compound  symmetry  functional  bulk modulus B [GPa]
CaAuGe  P63/mmc  ML-r²SCAN  66
Rb$_2$Cu(CO$_3$)$_2$  P2$_1$/c, #14  ML-r²SCAN  31
Sr$_8$Ca$_3$AgPd$_3$Ru  Pmm2, #25  ML-GGA-PBEsol  26
Cr$_{12}$In$_5$Ag$_3$Ge$_6$Te$_{28}$  P$\bar{3}$1c, #163  ML-r2SCAN+rVV10  47
Co3ZrPd4  P-43m  ML-r2SCAN+rVV10  181
Ca$_4$Ga$_4$Cu$_7$TePd  Pmm2, #25  ML-r²SCAN  69
Sn$_4$SbSe$_7$  Cm, #8  ML-r²SCAN  30
SrScIO$_6$  P312, #149  ML-GGA-PBEsol  88